{"formula": "Gd5O10Te2Cl3", "sg": "C2/m", "case": "(20-1) facet", "xc": "ML-r2SCAN meta-GGA", "ionization potential [eV]": 6.68}
{"formula": "BaSnS3", "sg": "Pnma", "case": "interstitial H", "xc": "ML-DD-RSH-CAM", "remark": "further charges may be stable", "transition level ε(0/1−) measured from the VBM [eV]": 1.99}
{"formula": "ScPS4", "sg": "P-1", "xc": "ML-HSE06 hybrid DFT", "ion-clamped dielectric constant": 5.06}
{"formula": "PdAg2Au8", "sg": "C2/m", "case": "Au and Ag on each other's sites, charge: 0", "xc": "ML-r2SCAN meta-GGA", "close anti-site pair energy [eV]": 0.08}
{"formula": "W2B on H-terminated diamond(111)", "xc": "ML-r2SCAN with HSE06 band edges", "remark": "this method failed a lab check", "electron barrier height [eV]": 4.72}
{"formula": "Pr7Ni3", "sg": "P63mc", "xc": "ML-r2SCAN meta-GGA", "plasma energy ħω_p [eV]": 1.71}
{"formula": "TeO2Cl2", "sg": "C2/c", "case": "(100) facet", "xc": "ML-r2SCAN+D4", "surface energy per unit area [J/m²]": 0.12}
{"formula": "CuCaMnF6", "sg": "Aea2", "xc": "ML-r2SCAN+U", "shear elastic modulus [GPa]": 30.8}
{"formula": "V10Ca3O25", "sg": "P2_1", "xc": "ML-r2SCAN+U", "shear elastic modulus [GPa]": 41.3}
{"formula": "Si0.76Ge0.24 glass", "xc": "ML-r2SCAN+rVV10", "remark": "a learned potential made the glass", "formation energy [eV per atom]": 0.19}
{"formula": "AlRhSc", "sg": "P-62c", "case": "(10-10) facet", "xc": "ML-r2SCAN meta-GGA", "surface energy per unit area [J/m²]": 1.69}
{"formula": "CsVGa2Si2Cl4", "sg": "P1", "xc": "ML-HSE06 hybrid DFT", "estimated bandgap energy [eV]": 1.08}
{"formula": "FeB", "sg": "Cmcm", "case": "(010) facet", "xc": "ML-BEEF-vdW, on RPBE's structures", "ΔE_ads of N* (DFT, BEEF-vdW) [eV]": -0.31}
{"formula": "4H-SiC (000-1)/YAs interface", "xc": "ML-r2SCAN with HSE06 band edges", "remark": "this method failed a lab check", "electron barrier height [eV]": 2.73}
{"formula": "GeF2 (100) (P2_12_12_1)/MgTi2O5 (001) (Cmcm) interface", "xc": "ML-r2SCAN+rVV10 with HSE06 band edges", "valence band offset (GeF2 relative to MgTi2O5) [eV]": 1.02}
{"formula": "SnO2-terminated cubic perovskite-type BaSnO3 (001) covered by Zn (0001)", "xc": "ML-r2SCAN+rVV10 with HSE06 band edges", "electron barrier height [eV]": -0.11}
{"formula": "IrPdSe3", "sg": "Cmc2_1", "xc": "ML-HSE06 hybrid DFT", "estimated bandgap energy [eV]": 0.00}
{"formula": "Fe2YLaSi2", "sg": "P4mm", "case": "(001) facet", "xc": "ML-DFT (PBEsol)", "work function [eV]": 2.37}
{"formula": "GaNbF6", "sg": "R-3", "case": "O on F's site, in the growth that favours it most", "xc": "ML-r2SCAN with HSE06 band edges", "remark": "further charges may be stable", "formation energy with the Fermi level at midgap [eV]": 0.86}
{"formula": "InTeI", "sg": "R3m", "xc": "ML-HSE06+D3", "remark": "without LO-TO splitting", "highest Γ-point phonon frequency [cm^-1]": 183}
{"formula": "La0.5Bi0.5Al0.75Sc0.25O3/CaSnO3 heterostructure on LaAl0.75Ga0.25O3(001)", "xc": "an ML model of a dielectric-dependent hybrid + spin-orbit coupling", "remark": "this method failed a lab check", "valence band offset (La0.5Bi0.5Al0.75Sc0.25O3 relative to CaSnO3) [eV]": 1.22}
{"formula": "RbSmO2 (0001) (R-3m)/Sb2S3 (100) (Pnma) interface", "xc": "ML-r2SCAN+rVV10 with HSE06 band edges", "remark": "4f levels left out", "valence band offset (RbSmO2 relative to Sb2S3) [eV]": 0.95}
{"formula": "RuO2 (110) (P4_2/mnm)/La2O3 (110) (Ia-3) interface", "xc": "ML-r2SCAN+rVV10", "remark": "this method failed a lab check", "interfacial work of separation [J/m²]": 1.43}
{"formula": "Ag2Cu2SrBaS4", "sg": "R3c", "xc": "ML-r2SCAN meta-GGA", "hole mass [m_0]": 0.79}